Estimates, from a fitted model

Columns: ML-estimated heat of formation [eV per atom]; ML-estimated atomic volume [Å³ per atom]; ML-estimated bulk modulus [gigapascals]; ML-estimated thermal conductivity [W/(m K)]
LuS2 is -1.87, 19.2, 93, 2.76
K18Gd2Mn5Se19 is -1.36, 32, 23.0, 1.02
ZrZn2O4 is -2.67, 11.7, 160, 4.20
Nb2Ag3Au3Br22 is -0.56, 30, 15.1, 0.396
SrCO2 is -2.27, 14.6, 57, 2.78
Ag2Te4Pb6O19 is -1.14, 14.2, 88, 1.17
Ba3GaWN5 is -0.96, 17.9, 89, 2.19
MgS0.98Se0.02 is -1.74, 17.7, 76, 7.0
DyNi2Sn is -0.58, 16.9, 114, 12.2
ZnAsS3 is -0.43, 22, 30.0, 1.55
MgCo3 is -0.04, 12.7, 123, 38.9
GdRhF6 is -2.99, 14.2, 26.2, 2.01
Ca3Al3Ge2AsO14 is -2.86, 12.2, 108, 1.94
WFe is 0.05, 13.2, 288, 17.0
KGaSiH2O5 is -2.20, 11.8, 49.5, 2.09
Mn2ReHO6 is -1.77, 12.0, 70, 2.22
K6Si2Ge3Cl26 is -1.57, 28, 11.7, 0.64
K2ScReS6 is -1.20, 24, 32.6, 1.63
MgSiO2.97S0.03 is -3.20, 10.1, 152, 7.8
Dy2Sn2Se7 is -1.17, 26, 51, 0.75
FeI3 is -0.30, 36, 12.8, 1.11
Er2NiGe3 is -0.77, 18.8, 98, 10.0
P3Rh2 is -0.66, 14.8, 184, 13.4
Cs2FeCl4 is -1.88, 32, 16.9, 0.74
NaZn3Ge2N5 is -0.30, 12.1, 135, 5.4
indium(III) chloride (InCl3) (No. 176) is -1.40, 27, 12.7, 1.70
CsC3 is 0.11, 25, 22.1, 4.91
GaAs0.9N0.1 is -0.38, 21, 79, 9.7
Rb2NaErBr6 (No. 225) is -2.11, 35, 16.6, 0.63
lithium hexafluorostannate (Li2SnF6) is -2.99, 11.1, 45.7, 4.48
HoTl2 is -0.40, 26, 59, 16.7
K2TlBr5 is -1.30, 35, 12.9, 0.500